Estimates, from a fitted model

# ML-estimated enthalpy of formation ΔH_f [eV/atom]; ML-estimated Young's modulus [GPa]; ML-estimated thermal conductivity k [W/(m K)]
BaCl7Ta | -2.01 24.0 0.77
Bi2Zn11 | 0.03 57 15.5
Na6O7Zr2 | -2.62 105 3.39
CeSb3 | -0.75 85 9.6
CsF6Rb2Y | -3.55 35.7 1.09
triclinic Eu4N4Ti (P-1, no. 2) | -1.41 119 2.72
Br2O6Sr | -0.82 41.7 1.63
ErAlP4O13 | -2.91 98 2.54
Br16Rb5Sb3Zn | -1.27 18.5 0.315
K3Br13 | -0.79 10.8 0.54
Ba6Ni(IF6)2 | -3.58 54 1.34
rhombohedral La3Pd4 (R-3, no. 148) | -0.89 56 6.0
Se2Tb | -1.75 97 9.8
Co3Fe2Na2O13P3 | -2.13 105 2.44
PS3 | -0.24 19.2 3.54
V0.67Mn2.33O6 | -2.00 181 6.0
In2La2Mg | -0.51 67 3.94
Tl2SiO3 | -1.92 40.7 1.67
cubic In2La (Fd-3m, no. 227) | -0.58 82 8.5
Be2Te9Zn7 | -0.56 68 6.3
H4Mg2MoO10Pr2 | -2.44 105 1.60
EuH3 | -0.55 71 4.91
rhombohedral S12WY6 (R-3, no. 148) | -1.98 88 1.58
triclinic GeNiO3 (P-1, no. 2) | -1.71 220 9.0